Compound, Symmetry, Case, Theory, ΔEf [eV]
KCuHfTe2Cr, "Cmcm, orthorhombic", "neutral Cu vacancy, Cu-rich", ML-r2SCAN+rVV10, 0.34
Ca4Al2Sb2Se3, "P6_3/mmc, hexagonal", "neutral Se vacancy, Se-rich", ML-DFT (r2SCAN), 5.20
Sr2TiWO6, "I4/m, tetragonal", "neutral O vacancy, O-rich", ML-DFT (r2SCAN), 6.02
K3CdB4CN15, Cc, "neutral N vacancy, N-rich", ML-DFT (r2SCAN), 1.08
La7Te7O30, R-3, "neutral O vacancy, O-rich", ML-r2SCAN+U, 1.37
Pt7Au2, "P-31m, trigonal", "neutral Au vacancy, Au-rich", ML-DFT (LDA), 0.76
MnFe, "Imma, orthorhombic", "neutral Mn vacancy, Mn-rich", ML-DFT (r2SCAN), 1.91
CdAl2Te4, "I-4, tetragonal", "neutral Te vacancy, Te-rich", ML-r2SCAN+rVV10, 2.75
Y5K2O12, "C2/m, monoclinic", "neutral K vacancy, K-rich", ML-DFT (r2SCAN), 3.97
HfTiV6O16, "Pnnm, orthorhombic", "neutral Hf vacancy, Hf-rich", ML-r2SCAN+U, 9.24
Ta2RhPt, P63/mmc, "neutral Ta vacancy, Ta-rich", ML-DFT (r2SCAN), 2.21
LuS2, Immm, "neutral S vacancy, S-rich", ML-r2SCAN+rVV10, 0.67